Values estimated by a neural network for known or invented materials:

ML-DFT (r2SCAN) gives Ni2GaS3 [Cc] a shear modulus μ of 31.4 GPa.